formula & symmetry & system & method & remark & result \\
\hline
Ca0.5Pb0.5ZrO3/Ba0.5Ca0.5Zr0.75Ge0.25O3 on Ba0.5Sr0.5Zr0.75Hf0.25O3(001) & - & - & an ML model of a dielectric-dependent hybrid + SOC & this method failed a lab check & CBM of Ba$_{0.5}$Ca$_{0.5}$Zr$_{0.75}$Ge$_{0.25}$O$_{3}$ relative to Ca$_{0.5}$Pb$_{0.5}$ZrO$_{3}$ -0.05 eV \\
NbCr$_{2}$ contact on Ge (110) & - & - & ML-r2SCAN with HSE06 band edges & this method failed a lab check & φ$_{Bn}$ 0.52 eV \\
Nb & #194 & dilute Co impurity & ML-r2SCAN & - & heat of solution with respect to the pure elemental solute 0.44 eV \\
hexagonal CoSn (10$\bar{1}$0) on top of tetragonal ZnF$_{2}$ (110) & - & - & ML-r2SCAN+rVV10 with HSE06 band edges & this method failed a lab check & φ$_{Bn}$ 1.25 eV \\
Zn$_{2}$AuPtMg$_{2}$V$_{2}$ & #115 & - & ML-r2SCAN & - & bare plasma frequency ω$_{pl}$ 2.95 eV \\
SrZnSn$_{3}$ intermetallic & #119 & - & ML-r2SCAN & - & shear modulus of elasticity 8.1 GPa \\
film of cubic RbF (100) on cubic Na$_{3}$OCl (100) & - & - & ML-r2SCAN+rVV10 & this method failed a lab check & interface separation energy 0.50 J m-2 \\
gallium lead sulfide (Ga$_{2}$PbS$_{4}$) & #9 & carriers: holes & ML-HSE06 with spin-orbit coupling where it matters, averaged at 300 K, over all directions & - & HSE06 mean hole effective mass m$_{h}$* 1.40 m0 \\
Ge4H3AgI2N2 & P212121 & - & ML-r2SCAN+rVV10 & - & CBM effective mass 0.86 m0 \\
Sr2GeTe2S2 & P21/m & - & ML-r2SCAN and r2SCAN+rVV10 & - & static dielectric constant ε$_{0}$ 14.1 \\
amorphous As26In19Se55 & - & - & ML-r2SCAN with HSE06's shift & a learned potential made the glass; this method failed a lab check & estimated optical band gap (Tauc) 1.41 eV \\
La2Ag2O2TeSe & P4mm & F on Se's site & ML-HSE06 & further charges may be stable & donor level (+1/0) above E$_{v}$ 0.91 eV \\
Se$_{0.71}$Sb$_{0.12}$Ge$_{0.1}$Te$_{0.07}$ glass & - & - & ML-r2SCAN with HSE06's shift & a learned potential made the glass; this method failed a lab check & estimated optical band gap (Tauc) 1.31 eV \\
cubic Cs (110) on top of cubic Na$_{2}$S (111), lattice match 2 & - & - & ML-r2SCAN+rVV10 with HSE06 band edges & this method failed a lab check & φ$_{Bn}$ 0.33 eV \\
tetragonal In (101) on top of cubic CdTe (110) & - & - & ML-r2SCAN+rVV10 with HSE06 band edges & this method failed a lab check & φ$_{Bn}$ 0.41 eV \\
iron zinc gallium germanide (Fe$_{2}$ZnGa$_{3}$Ge$_{2}$) & #14 & - & ML-r2SCAN & - & bare plasma frequency ω$_{pl}$ 2.27 eV \\
indium aluminum oxide (InAl$_{7}$O$_{12}$) & #2 & 300 K & ML-r2SCAN & - & k$_{L}$ (no isotope scattering) 14.1 W/m·K \\
film of cubic Pt (110) on trigonal Sm$_{2}$O$_{2}$Se (01$\bar{1}$1) & - & - & ML-r2SCAN+rVV10 & this method failed a lab check & interface separation energy 1.81 J m-2 \\
Ti$_{3}$Pt$_{4}$ intermetallic & #148 & (14$\bar{5}$0) surface & ML-r2SCAN & - & work function 4.46 eV \\
calcium cadmium telluride (Ca$_{3}$CdTe$_{4}$) & #215 & Te self-interstitial (Te$_\text{i}$) & ML-HSE06 & further charges may be stable & donor level (+1/0) above E$_{v}$ 0.43 eV \\
BiScO3/NaTaO3 on Ba0.5Pb0.5Zr0.5Sn0.5O3(001) & - & - & an ML model of a dielectric-dependent hybrid + SOC & this method failed a lab check & CBM of NaTaO$_{3}$ relative to BiScO$_{3}$ -0.14 eV \\
InGaSb (In content 18.75%)/InAlSb (In content 6.25%) heterostructure grown on InP(001) & - & - & ML-HSE06 + SOC & this method failed a lab check & VBM of In$_{0.1875}$Ga$_{0.8125}$Sb relative to In$_{0.0625}$Al$_{0.9375}$Sb 0.48 eV \\
Ti$_{3}$VGa$_{4}$ intermetallic & #44 & - & ML-PBEsol & - & ρ(300 K) 58 μΩ cm \\
scandium gold bismuth telluride (Sc$_{5}$Au$_{2}$Bi$_{3}$Te$_{2}$) & #139 & (0 0 1) surface & an ML model of the study of adsorption in HSE06+D4 (starting from r2SCAN's structures) & - & energy of adsorption of OH from the D4-corrected HSE06 hybrid functional -0.17 eV \\
Be2HfO4 & R-3 & - & ML-r2SCAN, quasi-harmonic to first order & - & r²SCAN orientation-averaged coefficient of linear thermal expansion at 300 K 2.5 10⁻⁶/K \\
zirconium platinum selenide (Zr$_{6}$PtSe$_{2}$) & #189 & Se vacancy hopping, path: the easiest & ML-r2SCAN on a learned potential's paths & - & migration energy ΔE$_{m}$ 1.67 eV \\
Bi$_{7}$Mg$_{5}$SiGa$_{15}$O$_{40}$ & #1 & - & ML-HSE06 & - & estimated electronic band gap 4.15 eV \\
ThY$_{2}$Co$_{9}$ intermetallic & #65 & (0 0 1) surface & ML-r2SCAN & - & surface energy γ 1.75 J m-2 \\
ScAl3N4 & Cm & Zr on Sc's site & ML-HSE06 & further charges may be stable & donor level (+1/0) above E$_{v}$ 4.34 eV \\
bcc Hf & - & dilute Mn impurity & ML-r2SCAN & - & heat of solution with respect to the pure elemental solute 0.34 eV \\
silver indium sulfide (AgInS$_{2}$) & #122 & Co-for-In substitution (Co$_\text{In}$), optimal growth conditions for forming the defect & ML-r2SCAN with HSE06 band edges & further charges may be stable & defect formation energy with E$_{F}$ halfway between the VBM and CBM 0.63 eV \\
BP & P63mc & interstitial H & ML-r2SCAN with HSE06 band edges & further charges may be stable & donor level (+1/0) above E$_{v}$ 0.80 eV \\